Surrogate-model predictions

TiO2 [P42/mnm], Be migration by the vacancy mechanism, rutile, on Ti's site, paired with a vacancy of Ti, charge -6 | ML-predicted r2SCAN | migration barrier: 1.48 eV
SiC [F-43m], Ta on the Si site paired with a Si vacancy, q = 0, 3C | estimated HSE06 | migration barrier: 5.25 eV
GaSb, Ti in interstitial configuration [+1], zinc-blende | ML-estimated r2SCAN | long-range migration barrier: 1.32 eV
ZnO, Te on the O site paired with a O vacancy with charge +2, wurtzite | ML-estimated r2SCAN | migration energy: 2.14 eV
InGaZnO4 [P2/m], +1 state of Fe interstitial, ordered crystalline | estimated r2SCAN | migration energy: 0.44 eV
bulk 2H-MoS2, Cl(i) in charge state -1 | estimated r2SCAN | migration barrier: 0.94 eV
ZnS [F-43m], hafnium hopping via vacancies, zinc-blende, on Zn's site, paired with a vacancy of Zn, charge 0 | estimated r2SCAN | activation energy for migration: 1.59 eV
LiTaO3, diffusing Si interstitials carrying total charge 0, rhombohedral | ML-predicted r2SCAN | diffusion barrier: 0.96 eV
tetragonal ZrO2, +2 state of Zn(i) | surrogate r2SCAN | migration enthalpy: 1.67 eV
WS2 [P63/mmc], F in interstitial configuration [+1], bulk 2H | ML-r2SCAN | diffusion barrier: 1 eV
TiN, P on the Ti site paired with a Ti vacancy, rock-salt | surrogate r2SCAN | kinetic barrier to long-range diffusion: 3.72 eV
ZrSiO4, interstitially diffusing As, q = +3, zircon-type | estimated r2SCAN | kinetic barrier to long-range diffusion: 1.29 eV
Al2O3 [R-3c], interstitial Te diffusion, corundum, charge 0 | ML-predicted HSE06 | migration barrier: 1.46 eV
zinc-blende CdTe, interstitially diffusing Ti [+2] | surrogate r2SCAN | migration enthalpy: 1 eV
CaF2 [Fm-3m], -1 state of B_Ca bound to a nearest-neighbour Ca vacancy, fluorite-type | estimated r2SCAN | diffusion barrier: 1.49 eV
BAs, 0 state of the Hf interstitial, zinc-blende | ML-estimated r2SCAN | activation energy for migration: 2.57 eV
HfO2, Co atom at an interstitial site [+1], polar orthorhombic | estimated r2SCAN | migration barrier: 1.97 eV
BN [F-43m], I_N + V_N complex, q = +1, zinc-blende | ML-estimated r2SCAN | activation energy for migration: 7.67 eV
zinc-blende AlAs, S_int in the +1 charge state | ML-predicted r2SCAN | diffusion barrier: 1.32 eV
C [Fd-3m], palladium hopping via vacancies, diamond-cubic, on C's site, paired with a vacancy of C, charge +2 | surrogate r2SCAN | migration energy: 7.63 eV
NiSi2 [Fm-3m], Ni-site Ge with an adjacent Ni vacancy, fluorite-type | ML-predicted r2SCAN | migration barrier: 3.2 eV
SiO2 [P3221], S migration by the vacancy mechanism, α-quartz, on O's site, paired with a vacancy of O, charge -2 | ML-predicted HSE06 | migration enthalpy: 4.98 eV
SnO2 [P42/mnm], Y migration by the vacancy mechanism, rutile, on Sn's site, paired with a vacancy of Sn, charge -5 | ML-estimated HSE06 | migration enthalpy: 2.65 eV
β-Ga2O3, H interstitial carrying total charge -1 | ML-estimated r2SCAN | energy barrier for diffusion (excluding formation): 1 eV